Compound; Symmetry; Functional; Remark; Result
Mg2MnTe3; Cc; ML-HSE06; -; estimated band gap 3.20 eV
Al2Pd8Ge; No. 12; ML-r2SCAN; -; plasma frequency 4.89 eV
C12H24CdCl6Bi4O2; No. 2; ML-r²SCAN+rVV10; -; hole mass 4.7 m_e
Fm-3m Cu(110) on Fd-3m Mg2GeO4(111); -; ML-r²SCAN+rVV10 with HSE06 band edges; this method failed a lab check; electron barrier 1.57 eV
Mn3Co2O8; No. 12; ML-PBEsol; -; shear modulus 70 GPa
TlTiPbS4; Pmma; ML-r2SCAN; -; formation energy -0.90 eV/atom
GaInO3; No. 194; ML-r2SCAN; without LO-TO splitting; highest zone-center phonon frequency 695 cm-1
non-crystalline MgO–SiO2–Al2O3–La2O3 (43.8 mol% MgO, 37.9 mol% SiO2, 9.5 mol% Al2O3, 8.9 mol% La2O3); -; an ML model of a learned potential; -; density 3.44 g/cm³